* Sc2Cr3Si (P63/mmc), (10-10) slab: ML-RPBE energy of hydrogen adsorption with the revised Perdew–Burke–Ernzerhof (RPBE) functional -0.90 eV
* K3GaS3 (P21/c), (011) slab: an ML model of the study of adsorption in HSE06 (starting from r2SCAN's structures) ΔE_ads(CO) at the HSE06 level -0.19 eV
* Cs2ZrF6 (C2/c), (021) slab: ML-RPBE energy of oxygen adsorption with the revised Perdew–Burke–Ernzerhof (RPBE) functional 3.20 eV
* RbMn2Te4 (R-3m), (0001) surface: an ML model of the study of adsorption in HSE06+D4 (starting from r2SCAN's structures) HSE06-D4 E_ad of S 0.64 eV
* Ti8V12Os3Ru (P21/m), (103) surface: an ML model of the study of adsorption in HSE06+D4 (starting from r2SCAN's structures) HSE06-D4 E_ad of H -1.37 eV
* UV2S9 (R3m), (0001) surface: ML-DFT-r2SCAN sulfur adsorption energy calculated with the r²SCAN functional 0.97 eV
* Ag2Pd3Sn2 (R3m), (0001) surface: an ML model of the study of adsorption in HSE06+D4 (starting from r2SCAN's structures) HSE06-D4 E_ad of N 2.05 eV
* In3Se4S (Cm), (11-2) slab: an ML model of the study of adsorption in HSE06 (starting from r2SCAN's structures) O adsorption energy (HSE06) 1.75 eV
* Y4RhZn3 (P4/mmm), (103) surface: ML-DFT-r2SCAN nitrogen adsorption energy calculated with the r²SCAN functional -1.93 eV
* Fe2CrGa (Fm-3m), (110) surface: ML-DFT-r2SCAN oxygen adsorption energy calculated with the r²SCAN functional -1.38 eV
* ordered Ba1.5Sr0.5Zn (P4mm), (111) slab: ML-RPBE energy of adsorption of CO (GGA-RPBE) -0.84 eV
* Ta2GaAu2 (I4/mmm), (001) surface: ML-RPBE energy of adsorption of CO (GGA-RPBE) -0.33 eV
* Zn8Cu3Pd8Rh3 (C2/m), (001) surface: ML-RPBE energy of hydrogen adsorption with the revised Perdew–Burke–Ernzerhof (RPBE) functional -0.23 eV
* InSb (P63mc), (10-10) slab: ML-DFT-r2SCAN sulfur adsorption energy calculated with the r²SCAN functional 0.00 eV
* LaTh3C2As2 (R-3m), (0001) slab: ML-DFT-r2SCAN *CO adsorption energy ΔE from r2SCAN -2.10 eV
* Zr6NiIn2 (P-62m), (11-20) slab: ML-RPBE energy of hydrogen adsorption with the revised Perdew–Burke–Ernzerhof (RPBE) functional -1.05 eV